Calculated results with some random noise added

Crystal, Space group, System, Method, Remark, Result
monoclinic aluminum(III) oxide, "C2/m, monoclinic", "silicon interstitial migration, θ-phase, q = 0", approximate HSE06, -, Em along [0 1 0] 0.51 eV
HfO2, Pca21, W on Hf's site, approximate HSE06, -, (0/−1) thermodynamic transition level above the valence band edge 4.42 eV
SiC, F-43m, "N migration by the interstitial mechanism, 3C, charge +1, unpaired electrons: 2", approximate r²SCAN, "If the spin changes on the way, to 0 unpaired electrons, the barrier in r2SCAN could be as low as 1.42 eV; If the spin changes on the way, to 0 unpaired electrons, the barrier in HSE06 could be as low as 1.19 eV", energy barrier for three-dimensional migration 2.45 eV